According to ML-r²SCAN with HSE06's shift, amorphous La0.64Al0.36O1.5 (remark: a learned potential made the glass; this method failed a lab check) has an estimated optical band gap Eg from the Tauc plot of 5.4 eV. According to ML-r²SCAN with HSE06 band edges, HfB2 on Si(110), with segregated Ba (remark: this method failed a lab check) has an Ec − EF at the interface of 0.4 eV. According to ML-r²SCAN, a (10-12)-oriented Na3C2As surface in P-3m1, no. 164 has a work function φ of 2.5 eV. According to ML-HSE06, CaSnZrO5 in C2/c, no. 15 has a high-frequency dielectric constant ε∞ of 3.5. At the ML-r²SCAN with hybrid band edges level, Al0.9Ta0.1O1.6 on top of InAs (remark: a learned potential made the glass; this method failed a lab check) shows a conduction-edge offset (insulator minus the semiconductor) of 3.7 eV. According to ML-r²SCAN+rVV10, SnSe2 monolayer contacted by Cu(110) has a work of adhesion W_adh for rigid separation of 3.7 J/m^2. At the ML-r²SCAN+rVV10 with HSE06 band edges level, a Ni(001)/antifluorite-type Li2O(110) stack shows an Ec − EF at the interface of 3.5 eV. At the ML-r²SCAN level, amorphous Al47Y24Hf18Nb11 oxide (remark: a learned potential made the glass) shows a zero-frequency dielectric constant of 15. According to ML-r²SCAN+rVV10, amorphous Si0.37As0.26S0.37 (remark: a learned potential made the glass) has a per-atom formation energy of -0.3 eV atom⁻¹. At the ML-r²SCAN level, a (011)-oriented YFe2GaC surface in Cmcm, no. 63 shows a γ_surf of 1.9 J/m^2. At the ML-DD-RSH-CAM level, phosphorus-site selenium in yttrium pentaphosphide in P21/m, no. 11 (remark: further charges may be stable) shows an E(0/-1) - E_VBM of 0.8 eV. At the ML-r²SCAN level, Ta2Nb2B3 in Immm, no. 71 shows a plasma frequency of 4.7 eV. At the ML-r²SCAN+rVV10 level, CaScInSe3 in Cmcm, no. 63 (remark: without LO-TO splitting) shows a top zone-centre optical mode of 266 cm⁻¹. At the ML-r²SCAN with HSE06 band edges level, Ge on Se's site in Ag2BeGeSe4 in I-4 (in the growth that favours it most) (remark: further charges may be stable) shows an energy of defect formation with the Fermi level at the gap centre of 2.0 eV. At the ML-r²SCAN with HSE06 band edges level, oxygen-site nitrogen in Ba4Nb2TeO12 in R3m, no. 160 (remark: further charges may be stable) shows an E(0/-1) - E_VBM of 1.6 eV. According to ML-PBEsol, a (111)-oriented Fe2HfSb surface in Fm-3m, no. 225 has a work function φ of 4.1 eV. According to ML-r²SCAN+rVV10 with HSE06 band edges, h-BN monolayer contacted by Sc(0001) (remark: this method failed a lab check) has an Ec − EF at the interface of 1.6 eV. According to ML-r²SCAN+rVV10, monoclinic HfO2(10-1)/KLuS2(0001) (remark: this method failed a lab check) has a work of separation of 0.3 J/m^2. At the ML-r²SCAN+rVV10 with HSE06 band edges level, AgAuF4(110)/GaAs(110) shows a VBO (film − the substrate) of -1.6 eV. At the ML-r²SCAN+rVV10 level, a Ta(110)/rhombohedral perovskite-type LaAlO3(11−20) stack (remark: this method failed a lab check) shows a work of separation of 2.1 J/m^2. At the ML-r²SCAN+rVV10 level, ScGa2N3 in Cc, no. 9 shows a κL (avg., isotopically pure, 300 K, r2SCAN-BTE) of 47 W/m·K. At the ML-r²SCAN+rVV10 level, TaN(10-10) (P-6m2)/BAs(110) (remark: this method failed a lab check) shows a work of separation of 1.0 J/m^2. According to ML-r²SCAN+rVV10 with HSE06 band edges, KSmS2(10-14) contacted by TbHg(110) (remark: this method failed a lab check; 4f levels left out) has an Ec − EF at the interface of 0.3 eV. According to ML-r²SCAN+rVV10, amorphous Ti0.56Si0.44O2 (remark: a learned potential made the glass) has a Young's modulus of 78 GPa. According to ML-r²SCAN, a (111)-oriented AgSn4As3 surface in P-43m, no. 215 has a γ_surf of 0.4 J/m^2. At the ML-HSE06 level, K3VCl6·4H2O in Immm, no. 71 shows an estimated Eg of 3.4 eV. At the ML-r²SCAN+rVV10 level, amorphous Ge0.17As0.16Sb0.16Se0.51 (remark: a learned potential made the glass) shows a per-atom formation energy of -0.1 eV atom⁻¹. At the ML-HSE06 level, KGd3O4F2 in P-3m1, no. 164 shows an estimated Eg of 5.5 eV. At the ML-HSE06 level, LiDyO2 in P21/c, no. 14 shows a high-frequency dielectric constant ε∞ of 3.4. According to ML-r²SCAN, Nb2WMo in Immm has a heat of formation of -0.1 eV atom⁻¹. At the ML-r²SCAN level, amorphous Sn0.88Ga0.12O1.94 (remark: a learned potential made the glass) shows a zero-frequency dielectric constant of 14. At the ML-r²SCAN+rVV10 level, Fm-3m NaI(100) on P-3m1 SnS2(0001) (remark: this method failed a lab check) shows a work of separation of 0.2 J/m^2.